These calculated values have been blurred a little, so none is exact.

Our approximate r2SCAN (VASP, relaxed) estimate of the energy of segregation from the bulk for As for Si in plane 2 (site 1, with 4 Si as neighbours) at a contact of amorphous Co0.50Si0.50 on Si, sample 2 is -0.70 eV.
Density functional theory with approximate r2SCAN (VASP, relaxed, cells: 2) puts the energy of segregation from the bulk for Si0.5Ge0.5 contacted by an amorphous Ti0.50(Si,Ge)0.50 film incorporating boron on silicon site 4 (adjacent to 3 Ti, 2 Ge and 2 Si, sample 4) at -0.40 eV.
The energy of segregation from the bulk that approximate r2SCAN (VASP, relaxed) assigns to the Ga-for-Si substitution in layer 4 of a-Ti0.50(Si,Ge)0.50/Si0.5Ge0.5 interface sample 3 (site 1, NN: 1 Ge + 3 Si) is 0.0 eV.
The approximate r2SCAN (Ansatz, on VASP's structure) prediction for the energy of segregation from the bulk of P for Ge in the film (site 11, with 6 Ti and 2 Si as neighbours) at a contact of amorphous Ti0.50(Si,Ge)0.50 on Si0.5Ge0.5, sample 10 is -1.38 eV.
For B for Ge in plane 1 (site 1, with 1 Ti and 4 Ge as neighbours) at a contact of amorphous Ti0.50Ge0.50 on Ge, sample 1, the approximate HSE06 + SOC energy of segregation from the bulk is about 0.11 eV.
Turning to Al_Si at the a-Ti0.50(Si,Ge)0.50/Si0.5Ge0.5 interface (wide sample 3, layer 3, site 1, nearest neighbors: 1 Ge, 3 Si), the approximate HSE06 (Ansatz, unrelaxed) energy of segregation from the bulk amounts to -0.12 eV.
Turning to the tin impurity replacing silicon at film site 1, surrounded by 4 Si atoms, in sample 3 of an amorphous Ti0.33Si0.67 contact to silicon, the approximate r2SCAN (VASP, relaxed, force limit: 0.01, spin orbit: False) energy of segregation from the bulk amounts to about -0.4 eV.
Within the approximate r2SCAN (VASP, relaxed) approximation, the energy of segregation from the bulk for C_i in the a-Ti0.50Si0.50 layer of a contact to Si (site 3, coordination 1 Ti + 4 Si, sample 2) takes the value about -0.26 eV.
For a system consisting of B substituting for Si in plane 2 (site 1, 4 Si neighbors) at the a-Ti0.50Si0.50/Si interface, sample 14, the approximate r2SCAN (VASP, relaxed) energy of segregation from the bulk is -0.56 eV.
For the Sn-doped a-Ti0.50Si0.50/Si contact (wide sample 9, dopant on Si site 2 in plane 1, coordination: 1 Ti + 4 Si), we find the approximate HSE06 + SOC energy of segregation from the bulk to be -0.39 eV.
When As for Si in plane 4 (site 4, with 4 Si as neighbours) at a contact of amorphous Ti0.50Si0.50 on Si, sample 14 is treated with approximate r2SCAN (Ansatz, on VASP's structure), the energy of segregation from the bulk is -0.15 eV.
The approximate r2SCAN (VASP, unrelaxed, spin orbit: False) number for the energy of segregation from the bulk of substitutional In at Ge site 15, coordinated by 5 Ti, 2 Ge and 2 Si, on the film side of the a-Ti0.50(Si,Ge)0.50/Si0.5Ge0.5 interface (wide sample 4) is about -0.3 eV.
Turning to B substituting for Si in plane 5 (site 1, 4 Si neighbors) at the a-Ti0.50Si0.50/Si interface, sample 23, the approximate HSE06 + SOC energy of segregation from the bulk amounts to -0.58 eV.
